Predictions of a model fitted to DFT (not simulated directly):

Q: What does ML-r2SCAN+rVV10 with HSE06 band edges give for trigonal ZrS2(0001) with a cubic SrF2(111) overlayer?
A: The valence-band offset (SrF2 minus ZrS2) is -2.50 eV.

Task: estimate the ML-r2SCAN result for the (001) face of B1 Cu2 H2 Li1 O10 P2 (#19).
Answer: surface energy 0.67 J m-2

Task: estimate the ML-r2SCAN+rVV10 result for cubic MgSe(100) on cubic BaS(100), coincidence cell 2 (remark: this method failed a lab check).
Answer: work of interfacial separation 0.45 J m-2

Task: estimate the ML-r2SCAN result for Al2 Cu1 Zr6 (#189).
Answer: free-carrier plasma frequency 3.59 eV

Q: What does ML-r2SCAN+rVV10 give for melt-quenched amorphous 97La2O3–3Al2O3 (mol%) (remark: a learned potential made the glass)?
A: The energy of formation ΔEf is -3.65 eV/atom.

Q: What does ML-r2SCAN+rVV10 give for the (100) face of dirubidium tetrathiomolybdate (#62)?
A: The surface energy is 0.27 J m-2.

Q: What does ML-r2SCAN+rVV10 with HSE06 band edges give for Pm-3m LiTl(110) on F-43m AlSb(110) (remark: this method failed a lab check)?
A: The barrier height ΦBn is 0.97 eV.

Q: What does ML-r2SCAN give for the ScAl3/BeTe(110) interface?
A: The specific interfacial energy is 0.53 J m-2.

Task: estimate the ML-r2SCAN with HSE06's shift result for melt-quenched amorphous 77.3TeO2–22.7La2O3 (mol%) (remark: a learned potential made the glass; this method failed a lab check).
Answer: predicted Tauc gap 3.80 eV

Q: What does ML-r2SCAN give for La1 Mn1 Ni2 (#166)?
A: The free-carrier plasma frequency is 3.09 eV.

Q: What does ML-r2SCAN give for the (311) face of ordered Nb0.5Ta0.5 (#227)?
A: The surface energy is 2.58 J m-2.

Task: estimate the ML-HSE06 + spin-orbit coupling result for AlAs0.4375Sb0.5625/GaSb on InP(001) (remark: this method failed a lab check).
Answer: conduction-band offset (GaSb minus AlAs0.4375Sb0.5625) 0.05 eV

Q: What does ML-r2SCAN+rVV10 give for Cl1 H19 N2 S1 Si17 (#7)?
A: The formation enthalpy is -0.12 eV/atom.

Task: estimate the ML-r2SCAN+U result for Al1 Cu6 In5 O12 (#162) (remark: without LO-TO splitting).
Answer: highest-frequency Γ mode without LO–TO splitting 747 1/cm

Q: What does ML-r2SCAN give for the (100) face of In1 Rh2 Y6 (#71)?
A: The electron work function is 2.86 eV.

Q: What does ML-r2SCAN give for the (10-14) face of Li1 Ta3 W4 (#166)?
A: The electron work function is 3.96 eV.

Task: estimate the ML-r2SCAN result for Al2 Er1 O6 Pr1 (#26).
Answer: εs 17.9

Q: What does ML-r2SCAN+rVV10 give for S1 Sr6 Te5 (#12)?
A: The CBM effective mass is 0.38 mₑ.

Task: estimate the ML-r2SCAN with HSE06 band edges result for arsenic-site oxygen (O_As) in As1 Cu4 K1 S4 (#4) (remark: further charges may be stable).
Answer: (0/1-) thermodynamic transition level above the valence band edge 0.85 eV

Q: What does ML-r2SCAN give for the (001) surface of NiMgGe (Pnma)?
A: The electron work function is 3.65 eV.

Task: estimate the ML-r2SCAN+rVV10 result for Cd1 Cr2 Te4 (#227).
Answer: average linear thermal expansion coefficient at 300 K 8.3 ppm/K

Q: What does ML-r2SCAN+rVV10 give for a neutral P vacancy in K3InP2 (Ibam) (P-rich)?
A: The energy of formation is 2.23 eV.

Q: What does an ML model of the study of a defect (r2SCAN, against HSE06's band edges) give for a zinc interstitial (Zn_i) in Ge1 Hf2 O8 Si1 (#82) (remark: further charges may be stable)?
A: The E_f(defect) at EF = (EV + EC)/2 for the most favorable chemical potentials is 4.42 eV.

Task: estimate the ML-r2SCAN+rVV10 with HSE06 band edges result for tetragonal SrTiN2(001) with a rhombohedral Sr2NI(0001) overlayer.
Answer: valence-band offset (Sr2NI minus SrTiN2) -2.13 eV

Task: estimate the ML-r2SCAN result for the HfGe2/GaN(0001) interface.
Answer: specific interfacial energy 0.56 J m-2

Task: estimate the ML-r2SCAN+rVV10 result for the (10-2) face of Cl6 Li2 Te1 (#14).
Answer: surface energy 0.19 J m-2

Task: estimate the ML-r2SCAN+rVV10 result for Al2 Cl2 O3 Zn1 (#2).
Answer: CBM effective mass 0.45 mₑ

Q: What does an ML model of a dielectric-dependent hybrid + spin-orbit coupling give for the KTaO3/NaTa0.25Sb0.75O3 heterojunction, coherently strained to (001)-oriented PbZr0.5Ge0.5O3 (remark: this method failed a lab check)?
A: The valence-band offset (KTaO3 minus NaTa0.25Sb0.75O3) is 0.39 eV.

Task: estimate the ML-r2SCAN+rVV10 result for melt-quenched amorphous 66.7CaO–33.3B2O3 (mol%) (remark: a learned potential made the glass).
Answer: volumetric mass density 2.75 g/cm3

Q: What does ML-r2SCAN+rVV10 give for Ga1 Ge1 Te3 (#148) (remark: without LO-TO splitting)?
A: The highest-frequency Γ mode without LO–TO splitting is 286 1/cm.

Q: What does ML-r2SCAN with hybrid band edges give for the Ca0.6Si0.4O1.4/GaN interface (remark: a learned potential made the glass; this method failed a lab check)?
A: The conduction-band offset ΔEc (Ca0.6Si0.4O1.4 relative to GaN) is 2.45 eV.

Q: What does ML-HSE06 + spin-orbit coupling give for In0.8125Ga0.1875As/In0.8125Al0.1875As on GaAs(001) (remark: this method failed a lab check)?
A: The valence-band offset (In0.8125Ga0.1875As minus In0.8125Al0.1875As) is 0.10 eV.